# Predictions of a model fitted to DFT for materials that may not exist (not first-principles results)

We ran ML-r2SCAN+rVV10 on amorphous Sb49Si32Ge19 oxide (remark: a learned potential made the glass) and found that its tensile modulus is 60 GPa.
We ran ML-HSE06 on monoclinic Ga2Si2O7 in C2/c (remark: without LO-TO splitting) and found that its highest Γ-point phonon frequency is 1140 cm⁻¹.
We ran ML-r2SCAN with hybrid band edges on amorphous Be0.7Si0.3O1.3 on GaAs (remark: a learned potential made the glass; this method failed a lab check) and found that its electron barrier height is 3.47 eV.
When tetragonal Ba3LaMg4In5Ga4 in P4/mmm is calculated with ML-r2SCAN, the bare plasma frequency ω_pl is 3.79 eV.
When AuPb2 on β-Ga2O3(100) is calculated with ML-r2SCAN, the specific interfacial energy is 0.99 J/m2.
When a neutral tellurium vacancy (V(Te)) in orthorhombic LuSc3Bi2Te2 in Amm2 (Te-rich regime) is calculated with ML-r2SCAN+rVV10, the energy of formation is 4.03 eV.
When a bromine vacancy (V(Br)) in orthorhombic Y3O4Br in Cmcm is calculated with ML-HSE06 (remark: further charges may be stable), the (+/0) charge transition level above the VBM is 4.29 eV.
When the (021) surface of monoclinic Ni3Se4O10Br2 in C2/m (from the bulk band edges) is calculated with ML-HSE06, the VBM depth below vacuum is 7.14 eV.
When rhombohedral LaSb5O12(10-14) deposited on hexagonal LiNbO2(0001) is calculated with ML-r2SCAN+rVV10 (remark: this method failed a lab check), the work of separation per unit area is 1.65 J/m2.
When amorphous Hf40Mo38Sr22 oxide is calculated with ML-r2SCAN+rVV10 (remark: a learned potential made the glass), the density is 6.41 g/cm^3.
When amorphous Nb0.7Ge0.3O2.35 on Si is calculated with ML-r2SCAN with hybrid band edges (remark: a learned potential made the glass; this method failed a lab check), the electron barrier height is 0.47 eV.
When amorphous Se19Si13Te56Ge12 is calculated with ML-HSE06 (remark: a learned potential made the glass), the predicted band gap excluding tail states is 1.57 eV.
We ran ML-r2SCAN on Ba3Fe3Ni6IrSe17 in P4/mbm and found that its predicted E_gap is 0.00 eV.
When interstitial Ag in AgInS2 in Pna21 (in the growth that favours it most) is calculated with ML-r2SCAN with HSE06 band edges (remark: further charges may be stable), the defect formation energy with E_F halfway between the VBM and CBM is 0.55 eV.
We ran ML-r2SCAN on the (10-14) surface of rhombohedral ZnZr2Co9 in R-3m and found that its surface formation energy is 2.27 J/m2.
When magnesium at the aluminum position (Mg(Al)) in tetragonal AgZn2AlS4 in I-42m is calculated with ML-r2SCAN with HSE06 band edges (remark: further charges may be stable), the (0/-) charge transition level above the VBM is 0.45 eV.
When rhombohedral BaSe in R-3m (temperature: 300) is calculated with ML-r2SCAN, the direction-averaged phonon thermal conductivity of the isotopically pure crystal at 300 K from the Boltzmann transport equation with r2SCAN is 5.6 W m⁻¹ K⁻¹.
We ran ML-r2SCAN+rVV10 on trigonal SrMg2N2(0001) deposited on cubic SrO(100) (remark: this method failed a lab check) and found that its work of separation per unit area is 0.80 J/m2.
When the (100) surface of Ge3P4 in P-43m is calculated with ML-r2SCAN, the VBM depth below vacuum is 5.31 eV.
We ran ML-HSE06 on BaLuNiFeO5 in P4mm and found that its ε_inf is 4.62.
When the Mo3Ta–amorphous ZrO2 interface, interfacial oxygen 4.5 nm⁻² is calculated with ML-r2SCAN (remark: a learned potential made the glass; this method failed a lab check), the eWF is 4.11 eV.
When tetragonal Cs3Lu6BeZnCu3Se14 in I-4 is calculated with ML-r2SCAN, the shear elastic modulus is 25.5 GPa.
When P63/mmc Co(0001) on P63mc CdBr2(0001) is calculated with ML-r2SCAN+rVV10 with HSE06 band edges (remark: this method failed a lab check), the electron barrier height is 0.13 eV.
When the junction between In0.4375Al0.5625As and In0.1875Ga0.8125Sb on a (001) InAs substrate is calculated with ML-HSE06 + SOC (remark: this method failed a lab check), the valence band discontinuity ΔE_v (positive if higher in the first layer) is -0.83 eV.